Properties predicted by machine learning for materials that may not exist

ML-r2SCAN+rVV10 gives MgBeSe2 (R3m) (at 300 K) a monoisotopic lattice thermal conductivity of 23.0 W/m·K. ML-r²SCAN gives the Al2MgSiN4(102) surface (I-42m) an ionization potential (IP) of 5.18 eV. ML-r²SCAN predicts that ordered GeTe0.25S0.75 (P-4m2) (at 300 K) has a monoisotopic lattice thermal conductivity of 2.03 W/m·K. ML-r2SCAN+rVV10 predicts that a (001)-oriented surface of CuSbSe2 (copper antimony diselenide) (Pnma) (from the bulk band edges) has an ionization potential (IP) of 4.97 eV. ML-r²SCAN predicts that melt-quenched amorphous Si0.54Al0.29Sr0.17O1.23N0.31 (remark: a learned potential made the glass) has a formation energy per atom (ΔEf) of -2.66 eV atom⁻¹. ML-r²SCAN gives the TaGe2/InGaP2(001) metal-semiconductor junction an interfacial energy per unit area (γ_int) of 1.00 J/m2. ML-GGA-PBEsol predicts that the Ta4SiS4(100) surface (I4/mcm) has a work function Φ of 5.42 eV. ML-r2SCAN+rVV10 predicts that P63/mmc NbSe2(0001) on P-3m1 BaMg2As2(10-11), fit 2 (remark: this method failed a lab check) has a work of separation per unit area of 0.64 J/m2. ML-r2SCAN+rVV10 gives P-43n Ag3PO4(100) on P-4m2 InGaSb2(100) [zincblende (110)] (remark: this method failed a lab check) a work of separation per unit area of 1.21 J/m2. ML-r2SCAN+rVV10 with HSE06 band edges gives a film of monoclinic AlGa3N4(010) [wurtzite (11-20)] on cubic BaTe(100) a valence band offset (AlGa3N4 relative to BaTe) of -1.19 eV. ML-HSE gives CsRbPb2Sb2 (P3m1) a predicted energy gap of 0.59 eV. ML-r2SCAN+rVV10 gives ordered RbCa0.5Sr0.5Sb (P-4m2) an E_f of -0.98 eV atom⁻¹.